Estimates for ideal, clean interfaces

cobalt disilicide (110) with a MnPd(001) overlayer
functional: ML-r2SCAN+rVV10
ideal work of separation (W_sep): 3.51 J m-2

P63/m Ca5P3O12F(11-20) on I4/mcm TlInSe2(100)
functional: ML-r2SCAN+rVV10
ideal work of separation (W_sep): 0.39 J m-2

Al3Sc(111) on Si-terminated trivanadium silicide (111)
functional: ML-r2SCAN+rVV10
remark: this method has passed no lab check, and failed one on pairs that react
separation work: 2.88 J m-2

silver sulfate (111) with a zinc(0001) overlayer
functional: ML-r2SCAN+rVV10
remark: this method failed a lab check: work of separation
ideal work of separation (W_sep): 1.03 J m-2

chromia(0001) with a Pm(0001) overlayer
functional: ML-r2SCAN+rVV10
remark: this method failed a lab check: work of separation
ideal work of separation (W_sep): 2.87 J m-2

barium hydride (011) with a body-centered cubic tungsten(110) overlayer
functional: ML-r2SCAN+rVV10
remark: this method failed a lab check: work of separation
ideal work of separation (W_sep): 1.9 J m-2

trivanadium silicide (111) with a vanadium aluminum carbide (10-10) overlayer
functional: ML-r2SCAN+rVV10
ideal work of separation (W_sep): 3.06 J m-2

Sn(100) on NaF(110) (rock salt structure)
functional: ML-r2SCAN+rVV10
remark: this method failed a lab check: a work of adhesion's change between two substrates
separation work: 0.37 J m-2

LaZn(111) with a Ni2In3(01-11) overlayer
functional: ML-r2SCAN+rVV10
ideal work of separation (W_sep): 2.25 J m-2

scandium oxysulfide (0001) with a Pt2Ge3(100) overlayer
functional: ML-r2SCAN+rVV10
remark: this method failed a lab check: work of separation
ideal work of separation (W_sep): 0.87 J m-2

Fm-3m TaC(100) on Fm-3m Co2MnGa(100)
functional: ML-r2SCAN+rVV10
ideal work of separation (W_sep): 3.34 J m-2

P-6m2 NbN(10-10) on Pnnm PtO2(010)
functional: ML-r2SCAN+rVV10
remark: this method failed a lab check: work of separation
ideal work of separation (W_sep): 1.85 J m-2

Pnma NiGe(001) on P6/mmm MgB2(10-10)
functional: ML-r2SCAN+rVV10
ideal work of separation (W_sep): 2.75 J m-2

potassium(110) with a titanium diantimonide (101) overlayer
functional: ML-r2SCAN+rVV10
ideal work of separation (W_sep): 0.97 J m-2

Ag3Sn(100) with a SrTl(110) overlayer
functional: ML-r2SCAN+rVV10
ideal work of separation (W_sep): 1.49 J m-2

tin disulfide (0001) with a NdGa2(0001) overlayer
functional: ML-r2SCAN+rVV10
remark: this method failed a lab check: work of separation
ideal work of separation (W_sep): 2.8 J m-2

silver subfluoride (01-11) with a scandium trialuminide (110) overlayer
functional: ML-r2SCAN+rVV10
ideal work of separation (W_sep): 2.61 J m-2

lead(001) on niobium pentoxide (110)
functional: ML-r2SCAN+rVV10
remark: this method failed a lab check: a work of adhesion's change between two substrates
separation work: 0.54 J m-2

Pnnm PtGe2(110) on P4/mmm TiAl(101)
functional: ML-r2SCAN+rVV10
ideal work of separation (W_sep): 2.37 J m-2

Pt3Sn(111) on Sr-terminated SrVO3(001)
functional: ML-r2SCAN+rVV10
remark: this method has passed no lab check, and failed one on pairs that react
separation work: 1.26 J m-2

P4/nmm LaSF(001) on P-3m1 Ce2N2Se(01-11)
functional: ML-r2SCAN+rVV10
ideal work of separation (W_sep): 0.97 J m-2

molybdenum diselenide (0001) with a chromium monoboride (010) overlayer
functional: ML-r2SCAN+rVV10
remark: this method failed a lab check: work of separation
ideal work of separation (W_sep): 1.92 J m-2

copper monotelluride (001) with an YZn(111) overlayer
functional: ML-r2SCAN+rVV10
ideal work of separation (W_sep): 1.8 J m-2

dirhodium phosphide (100) with a PtSb(10-10) overlayer
functional: ML-r2SCAN+rVV10
ideal work of separation (W_sep): 2.67 J m-2